Rough figures, taken from calculations and perturbed at random.

Property: metastable trap depth Ec − Et (4-/3-); system: Sr substituting for Hf complexed with W substituting for Hf (Sr_Hf–W_Hf) in ordered Hf0.5Zr0.5O2 (#7, an ordered alloy); approximate HSE06 hybrid DFT value: 0.57 eV.
The approximate r2SCAN meta-GGA data give the Gibbs energy of GB segregation for Rh in Ag at 900 K as about 0.10 eV.
As for Ti substituting for Hf complexed with an O-site vacancy (Ti_Hf–V_O) in polar orthorhombic hafnium dioxide (#29), the trap level Et − Ev (2-/-) with approximate HSE06 hybrid DFT comes out at 5.35 eV.
The short answer is that the approximate HSE06 (VASP, on a learned potential's structure, coarse mesh) average segregation energy per defect for a Σ3 (110) twist grain boundary in Cu (second configuration) with S at interstitial site 3 and a vacancy at the tight site is about -1.0 eV.
For InNi on amorphous ZrO2 (remark: a learned potential made the glass), the W_sep (unrelaxed) expected from approximate r2SCAN meta-GGA is 0.59 J/m².
What does approximate r2SCAN meta-GGA give for the [0 1 0] migration barrier of vanadium migration by the interstitial mechanism in Al2O3 (C2/m, θ-phase, charge +3, unpaired electrons: 2)? 0.61 eV.
Approximate r2SCAN meta-GGA predicts the E_bind (Be_Al⁻ + C_N⁻ ⇌ (Be_Al-C_N)²⁻, positive means attraction) for Be substituting for Al complexed with C substituting for N (Be_Al–C_N) in wurtzite aluminium nitride to be about -1.03 eV.
The trap depth Ec − Et (4-/3-) that approximate HSE06 hybrid DFT assigns to W substituting for Hf complexed with an O-site vacancy (W_Hf–V_O) in ordered Hf0.5Zr0.5O2 (#7, an ordered alloy) (remark: some electrons of W_Hf–v_O(-3) may be the host's own; some electrons of W_Hf–v_O(-4) may be the host's own) is about 0.2 eV.
Using approximate r2SCAN+rVV10 with HSE06 band edges, we find that the hole barrier from the bottom layer into the top layer for 1L-CaFI/1L-BiOCl (remark: this method failed a lab check: barrier for holes) is -0.86 eV.
For the E_bind (O_N⁺ + V_B³⁻ ⇌ (O_N-V_B)²⁻, positive means attraction) for O on N's site next to a vacancy of B in h-BN (P63/mmc) (remark: v_B(-3) may not be converged; v_B can rearrange into a lower defect), the approximate HSE06 hybrid DFT value is about 6.08 eV.
For C substituting for Al complexed with Zn substituting for Al (C_Al–Zn_Al) in alpha-aluminium oxide (#167) (remark: C_Al–Zn_Al(-3) has rearranged away from the named sites; the host may rearrange around C_Al–Zn_Al(-3); C_Al–Zn_Al(-6) has rearranged away from the named sites; the host may rearrange around C_Al–Zn_Al(-6); C_Al–Zn_Al(-6) may not be converged), we find the approximate r2SCAN meta-GGA trap level Et − Ev (6-/3-) to be 5.98 eV.
For C substituting for B complexed with Si substituting for B (C_B–Si_B) in cubic boron nitride, the E_rel (lowest found at r = 3.61 Å, q = +2, zero at the nearest pair) at the approximate r2SCAN meta-GGA level of theory is -0.41 eV.
The approximate HSE06 + SOC result for the segregation energy with respect to a bulk site of S for Ge in plane 3 (site 3, with 1 Ti, 1 Ge and 2 Si as neighbours) at a contact of amorphous Ti0.62(Si,Ge)0.38 on Si0.5Ge0.5, sample 3 is about -2.2 eV.
